Machine-learning estimates, not calculations

Q: What does surrogate r2SCAN+rVV10 give for B2 TiRe(100) with a hexagonal Dy(10-10) overlayer?
A: The W$_{sep}$ is 3.84 J/m^2.

Task: estimate the surrogate r2SCAN+rVV10 result for cubic La$_{2}$Hf$_{2}$O$_{7}$(110) with a fcc Cu(110) overlayer (remark: this method failed a lab check: work of separation).
Answer: W$_{sep}$ 0.89 J/m^2

Q: What does surrogate r2SCAN+rVV10 give for α-GaGeTe(0001) with a tetragonal ScVO$_{4}$(100) overlayer?
A: The W$_{sep}$ is 0.3 J/m^2.

Task: estimate the surrogate r2SCAN+rVV10 result for cubic LaB$_{6}$(111) with a fcc Pd(100) overlayer.
Answer: W$_{sep}$ 2.99 J/m^2

Task: estimate the surrogate r2SCAN+rVV10 result for trigonal Ag$_{2}$BaS$_{2}$(0001) with an orthorhombic Y$_{3}$TaO$_{7}$(110) overlayer.
Answer: W$_{sep}$ 0.76 J/m^2

Task: estimate the surrogate r2SCAN+rVV10 result for antiperovskite K$_{3}$AuO(100) with a hexagonal AlN(11-20) overlayer.
Answer: W$_{sep}$ 0.82 J/m^2

Q: What does surrogate r2SCAN+rVV10 give for CsCl-type ThTe(111) with a hexagonal HfB$_{2}$(0001) overlayer?
A: The W$_{sep}$ is 3.92 J/m^2.

Task: estimate the surrogate r2SCAN+rVV10 result for the Rh(111)/YVO$_{4}$(100) interface (remark: this method failed a lab check: a work of adhesion's change between two substrates).
Answer: W$_{sep}$ 1.11 J/m^2

Q: What does surrogate r2SCAN+rVV10 give for cubic TiRu(111) with a hexagonal NdGa$_{2}$(0001) overlayer?
A: The W$_{sep}$ is 4.21 J/m^2.

Q: What does surrogate r2SCAN+rVV10 give for Pm-3m Ti3AlN(100) on P42/mnm MgF2(100) (remark: this method failed a lab check: work of separation)?
A: The W$_{sep}$ is 0.5 J/m^2.

Task: estimate the surrogate r2SCAN+rVV10 result for Fm-3m Pd(110) on Pnma YScO3(001) (remark: this method failed a lab check: work of separation).
Answer: W$_{sep}$ 1.72 J/m^2

Q: What does surrogate r2SCAN+rVV10 give for Cmmm Ta5B6(010) on I4/mcm KInTe2(110) (remark: this method failed a lab check: work of separation)?
A: The W$_{sep}$ is 1.54 J/m^2.

Q: What does surrogate r2SCAN+rVV10 give for P21/m Pt6Si5(001) on P21/c NdPO4(001) (remark: this method failed a lab check: work of separation)?
A: The W$_{sep}$ is 1.09 J/m^2.

Q: What does surrogate r2SCAN+rVV10 give for scheelite CaWO$_{4}$(001) with a trigonal BaMg$_{2}$As$_{2}$(0001) overlayer?
A: The W$_{sep}$ is 0.88 J/m^2.

Q: What does surrogate r2SCAN+rVV10 give for P6/mmm YSi2(10-10) on P21/c Ag2SiS3(001) (remark: this method failed a lab check: work of separation)?
A: The W$_{sep}$ is 0.64 J/m^2.

Task: estimate the surrogate r2SCAN+rVV10 result for R-3m BaGeF6(11-20) on I4/mmm SrO2(001).
Answer: W$_{sep}$ 0.43 J/m^2

Q: What does surrogate r2SCAN+rVV10 give for cubic Sc$_{3}$InN(110) with a cubic HfRu(100) overlayer?
A: The W$_{sep}$ is 3.3 J/m^2.

Task: estimate the surrogate r2SCAN+rVV10 result for P-3m1 Co2AlSi2(0001) on I4/mmm BaO2(110) (remark: this method failed a lab check: work of separation).
Answer: W$_{sep}$ 0.81 J/m^2

Q: What does surrogate r2SCAN+rVV10 give for cubic ScF$_{3}$(110) with an α-Mg$_{3}$Sb$_{2}$(0001) overlayer?
A: The W$_{sep}$ is 0.74 J/m^2.

Q: What does surrogate r2SCAN+rVV10 give for the Hf(0001)/rutile-structured SiO$_{2}$(110) interface (remark: this method failed a lab check: a work of adhesion's change between two substrates)?
A: The W$_{sep}$ is 2.15 J/m^2.

Q: What does surrogate r2SCAN+rVV10 give for trigonal HfSe$_{2}$(0001) with a rhombohedral In$_{6}$WO$_{12}$(0001) overlayer?
A: The W$_{sep}$ is 0.35 J/m^2.

Task: estimate the surrogate r2SCAN+rVV10 result for tetragonal Zr$_{3}$Te(110) with an antifluorite Ir$_{2}$P(100) overlayer.
Answer: W$_{sep}$ 6.25 J/m^2

Q: What does surrogate r2SCAN+rVV10 give for cubic BaF$_{2}$(111) with a rhombohedral Ga$_{2}$O$_{3}$(0001) overlayer?
A: The W$_{sep}$ is 0.86 J/m^2.

Q: What does surrogate r2SCAN+rVV10 give for rhombohedral IrF$_{3}$(10-14) with a tetragonal MoO$_{2}$(100) overlayer (remark: this method failed a lab check: work of separation)?
A: The W$_{sep}$ is 2.08 J/m^2.

Task: estimate the surrogate r2SCAN+rVV10 result for hexagonal CaIn$_{2}$P$_{2}$(0001) with a tetragonal W$_{2}$B(101) overlayer (remark: this method failed a lab check: work of separation).
Answer: W$_{sep}$ 2.5 J/m^2

Q: What does surrogate r2SCAN+rVV10 give for hexagonal Ru(0001) with an orthorhombic NbB(111) overlayer?
A: The W$_{sep}$ is 5.4 J/m^2.

Q: What does surrogate r2SCAN+rVV10 give for γ′-Cu$_{3}$Al(021) with a cubic YSe(100) overlayer?
A: The W$_{sep}$ is 1.87 J/m^2.

Task: estimate the surrogate r2SCAN+rVV10 result for P-31c Ti3O(10-10) on P63/mmc Ti2AlN(0001).
Answer: W$_{sep}$ 3.56 J/m^2

Task: estimate the surrogate r2SCAN+rVV10 result for Pm-3m VTc(110) on Pm-3m Na3OCl(110) (remark: this method failed a lab check: work of separation).
Answer: W$_{sep}$ 0.49 J/m^2

Task: estimate the surrogate r2SCAN+rVV10 result for orthorhombic NiSi(011) with a fcc Pd(111) overlayer.
Answer: W$_{sep}$ 4.13 J/m^2

Task: estimate the surrogate r2SCAN+rVV10 result for P213 RhSi(110) on P42/nmc Nb4O5(100).
Answer: W$_{sep}$ 3.77 J/m^2

Task: estimate the surrogate r2SCAN+rVV10 result for rhombohedral La$_{4}$Ti$_{3}$O$_{12}$(0001) with a tetragonal TiSb$_{2}$(110) overlayer (remark: this method failed a lab check: work of separation).
Answer: W$_{sep}$ 0.95 J/m^2